Surrogate-model predictions

Task: estimate the ML-predicted r²SCAN+rVV10 result for CsCl-type TbZn(100)/rhombohedral Zr3O(10-11).
Answer: ideal work of separation 3.05 J m⁻²

Q: What does ML-predicted r²SCAN+rVV10 give for hexagonal Hf5Si3(10-11)/TaN(10-11) (P-62m)?
A: The ideal work of separation is 3.29 J m⁻².

Q: What does ML-predicted r²SCAN+rVV10 give for fcc Pb(100)/bcc W(100)?
A: The ideal work of separation is 2.78 J m⁻².

Q: What does ML-predicted r²SCAN+rVV10 give for monoclinic TaSb2(001)/triclinic CaGe2O5(10-1) (remark: this method failed a lab check: work of separation)?
A: The ideal work of separation is 2.21 J m⁻².

Q: What does ML-predicted r²SCAN+rVV10 give for Pm-3m Cu3Au(100) on Pm-3m TiIr3(100)?
A: The ideal work of separation is 5.23 J m⁻².

Task: estimate the ML-predicted r²SCAN+rVV10 result for Pm-3m TmAu(100) on Pnma TiB(101).
Answer: ideal work of separation 3.57 J m⁻²

Task: estimate the ML-predicted r²SCAN+rVV10 result for orthorhombic RuB2(100)/orthorhombic NiSi(111).
Answer: ideal work of separation 3.45 J m⁻²

Task: estimate the ML-predicted r²SCAN+rVV10 result for cubic BeSe(111)A/hexagonal SrCuAs(0001).
Answer: ideal work of separation 0.85 J m⁻²

Q: What does ML-predicted r²SCAN+rVV10 give for La(111) in contact with Pd-terminated PdCoO2(0001) (remark: this method has passed no lab check, and failed one on pairs that react)?
A: The ideal work of separation is 4.56 J m⁻².

Task: estimate the ML-predicted r²SCAN+rVV10 result for tetragonal TiAl3(001)/chalcopyrite CuAlTe2(001) (remark: this method failed a lab check: work of separation).
Answer: ideal work of separation 1.79 J m⁻²

Task: estimate the ML-predicted r²SCAN+rVV10 result for fcc Co(111)/orthorhombic Nb2C(100).
Answer: ideal work of separation 3.4 J m⁻²

Task: estimate the ML-predicted r²SCAN+rVV10 result for Cmc21 Gd3GaO6(110) on Pnma ScAlO3(001).
Answer: ideal work of separation 2.27 J m⁻²